ML estimates for real and hypothetical materials:

amorphous Te73Co27 oxide by ML-r2SCAN+rVV10 (remark: a learned potential made the glass) => mean number of nearest neighbours around a cation 4.2
amorphous Zn38.2Sn5.5Hf2.3O53.9 by ML-r2SCAN+rVV10 (remark: a learned potential made the glass) => mean number of nearest neighbours around a cation 4.5
amorphous Al33.4B11.1O32.7N22.7 by ML-r2SCAN+rVV10 (remark: a learned potential made the glass) => mean number of nearest neighbours around a cation 4.0
amorphous Al27Si7.1Ba5.6O60.3 by ML-r2SCAN+rVV10 (remark: a learned potential made the glass) => mean number of nearest neighbours around a cation 4.8